Source of all values: a machine-learned model estimating the named method's output, not calculations or measurements. Some random noise has been added.

Q: What is the surrogate r2SCAN dopant segregation energy for the a-Al0.6Hf0.4O1.7/SiGe(001) interface with S substituting for Si (remark: an idealized interface; a learned potential made the glass)? A: -1.90 eV.
Method: surrogate r2SCAN; property: segregation energy per dopant atom; structure: Mg on a host lattice site at the interface that Ge(001) forms with Hf5Si3 (remark: an idealized interface); value: about -1.9 eV.
Surrogate r2SCAN | the TaC/Si(001) interface with Bi occupying one Si site (remark: an idealized interface) | interfacial segregation energy | -1.3 eV
If you need the segregation energy (minimum dopant energy over interface sites minus its energy within the semiconductor) for Sb at a site normally held by Si at the NbIr/Si(001) interface (remark: an idealized interface), surrogate r2SCAN gives about -1.6 eV.
